{"formula": "Be2TeSe", "sg": "Pmm2, orthorhombic", "xc": "ML-r²SCAN+rVV10", "me* [m₀]": 0.36}
{"formula": "CdZnI4", "sg": "Cmcm, orthorhombic", "xc": "ML-r²SCAN+rVV10", "shear modulus of elasticity [GPa]": 7.7}
{"formula": "Sb(0001) contact to 1L-BiOCl", "xc": "ML-r²SCAN+rVV10", "unrelaxed work of adhesion [J m⁻²]": 0.24}
{"formula": "FeCo4Hf3", "sg": "P4/mmm", "case": "(102) surface", "xc": "ML-r2SCAN", "electron work function [eV]": 3.99}
{"formula": "calcium tungsten oxide", "sg": "Imma, orthorhombic", "case": "at a temperature of 300 K", "xc": "ML-r²SCAN+U", "isotope-pure lattice thermal conductivity (LTC) [W m⁻¹ K⁻¹]": 2.82}
{"formula": "CrNbHf", "sg": "Imma, orthorhombic", "xc": "ML-r2SCAN", "predicted bandgap energy [eV]": 0.00}
{"formula": "Fe2HgTe3(010)", "sg": "Imm2, orthorhombic", "xc": "ML-r2SCAN", "E_surf [J m⁻²]": 0.21}
{"formula": "amorphous SiO2/HfO2 gate stack with 50% Al–50% Lu oxide dipole layer", "xc": "ML-r2SCAN", "remark": "a learned potential made the glass; this method failed a lab check; the HfO2 is largely crystalline", "shift in threshold voltage [V]": -0.091}
{"formula": "amorphous Ba26S19Te31Se24", "xc": "ML-r²SCAN+rVV10", "remark": "a learned potential made the glass", "material density [g cm⁻³]": 5.02}
{"formula": "amorphous Ti0.67Si0.23Al0.1O1.95", "xc": "ML-r²SCAN+rVV10", "remark": "a learned potential made the glass", "E_form [eV/atom]": -3.19}
{"formula": "Mg3Sr2O5", "sg": "Immm, orthorhombic", "xc": "ML-r2SCAN", "me* [m₀]": 0.47}
{"formula": "amorphous Ge40Te53Se7", "xc": "ML-r²SCAN+rVV10", "remark": "a learned potential made the glass", "elastic modulus (E) [GPa]": 24.5}
{"formula": "MgSc8Ti12PIr5(001)", "sg": "Amm2, orthorhombic", "xc": "ML-r2SCAN", "E_surf [J m⁻²]": 1.48}
{"formula": "WO2(100) with a La(001) overlayer", "xc": "ML-r²SCAN+rVV10", "remark": "this method failed a lab check", "interfacial cleavage energy [J m⁻²]": 2.59}
{"formula": "In(001) contact to 1L-α-In2Se3 (tetrahedral In down)", "xc": "ML-r²SCAN+rVV10 with HSE06 band edges", "remark": "this method failed a lab check", "Schottky barrier Φn [eV]": 0.15}
{"formula": "amorphous P0.87O0.13 (density 2.358 g/cm³)", "xc": "ML-r²SCAN+rVV10", "remark": "a learned potential made the glass", "E_form [eV/atom]": -0.14}
{"formula": "Rh2Sr3Sb4", "sg": "C2/m, monoclinic", "xc": "ML-r²SCAN+rVV10", "formation energy [eV/atom]": -0.87}
{"formula": "Ta3Si gate on a-Al2O3", "xc": "ML-r2SCAN", "remark": "a learned potential made the glass; this method failed a lab check", "effective gate work function φm,eff [eV]": 3.94}
{"formula": "Rh3Hg6Cu3Cs2Se12", "sg": "P63mc, hexagonal", "xc": "ML-r²SCAN+rVV10", "bulk modulus B [GPa]": 54}
{"formula": "hexagonal NbSe2(0001)/trigonal SiO2(01-11) contact", "xc": "ML-r²SCAN+rVV10 with HSE06 band edges", "remark": "this method failed a lab check", "Schottky barrier Φn [eV]": 3.82}
{"formula": "Ga4SiO8", "sg": "C2/m, monoclinic", "case": "hydrogen atom occupying an oxygen lattice site (HO)", "xc": "ML-r²SCAN with HSE06 band edges", "remark": "further charges may be stable", "E(0/-) - E_VBM [eV]": 3.91}
{"formula": "Pd5Rh4Ga4", "sg": "I4/m, tetragonal", "xc": "ML-r2SCAN", "formation energy [eV/atom]": -0.46}
{"formula": "Sn5Se4S", "sg": "I4/mmm", "xc": "ML-HSE06", "predicted bandgap energy [eV]": 0.00}
{"formula": "TiHf3Ba4O12", "sg": "R-3, rhombohedral", "xc": "ML-HSE06", "predicted bandgap energy [eV]": 4.38}